Values estimated by a neural network for possibly hypothetical materials (not simulated directly):

With ML-r2SCAN meta-GGA, we obtain for MgHfN2 [Pnma] an electron effective mass along [001] of 1.04 m0.